Estimated by a model fitted to DFT

1. wurtzite zinc(II) oxide, pair made of the Ni interstitial and substitutional Na on the Zn site: ML-estimated HSE06 (remark: shallow levels aren't counted) (0/+) donor level below the conduction band 0.94 eV
2. hafnon (hafnium orthosilicate), pair made of a missing Hf atom and substitutional Ga on the Hf site: ML-predicted HSE06 (remark: shallow levels aren't counted) (5-/3-) transition level below the conduction band 4.63 eV